{"formula": "Ge₅₅S₆Se₃₉ glass", "xc": "ML-r²SCAN+rVV10", "remark": "a learned potential made the glass", "mass density (ρ) [g/cm3]": 4.71}
{"formula": "amorphous Fe72Zr14B14 oxide", "xc": "ML-r²SCAN+rVV10", "remark": "a learned potential made the glass", "mass density (ρ) [g/cm3]": 4.84}
{"formula": "amorphous Ta78Ti22", "xc": "ML-r2SCAN", "remark": "a learned potential made the glass", "mass density (ρ) [g/cm3]": 13.91}
{"formula": "Zr₀.₄La₀.₂₆Hf₀.₂₁Ti₀.₁₃O₁.₈₇ glass", "xc": "ML-r²SCAN+rVV10", "remark": "a learned potential made the glass", "mass density (ρ) [g/cm3]": 6.34}